# Machine-learning estimates for known or invented materials (not simulated directly)

With ML-r2SCAN meta-GGA, we obtain for ZrIr$_{4}$Zn$_{2}$Sn [No. 123] a T$_{vis}$ of a 10 nm film of 21.5 %.

With ML-r2SCAN meta-GGA, we obtain for Hf$_{2}$NbPd [No. 123] a T$_{vis}$ of a 10 nm film of 24.4 %.

Calculations on SrMgGa [P-62m] with ML-r2SCAN meta-GGA yield a T$_{vis}$ of a 10 nm film of 25.8 %.

With ML-r2SCAN meta-GGA, we obtain for Sr$_{3}$Rh$_{6}$PtB$_{2}$ [No. 166] a T$_{vis}$ of a 10 nm film of 31.6 %.

Calculations on MnN (manganese mononitride) [No. 216] with ML-r2SCAN meta-GGA yield a T$_{vis}$ of a 10 nm film of 33.9 %.

With ML-r2SCAN meta-GGA, we obtain for Y$_{2}$ScC$_{2}$ [No. 164] a T$_{vis}$ of a 10 nm film of 37.3 %.

With ML-r2SCAN+rVV10, we obtain for Cs2Gd2Bi2O [I4/mmm] a T$_{vis}$ of a 10 nm film of 51.5 %.

Calculations on Ba2Mg3Cu [P63/mmc] with ML-r2SCAN meta-GGA yield a T$_{vis}$ of a 10 nm film of 36.2 %.

Calculations on Mg$_{4}$CuAu$_{5}$ [No. 123] with ML-r2SCAN meta-GGA yield a T$_{vis}$ of a 10 nm film of 24.7 %.

With ML-r2SCAN meta-GGA, we obtain for Ba$_{2}$SrCoAg$_{3}$ [No. 123] a T$_{vis}$ of a 10 nm film of 37.3 %.

Calculations on LaZnSn2 [P21/m] with ML-r2SCAN meta-GGA yield a T$_{vis}$ of a 10 nm film of 19.5 %.

With ML-r2SCAN meta-GGA, we obtain for BaCu3Zn [Imma] a T$_{vis}$ of a 10 nm film of 34.9 %.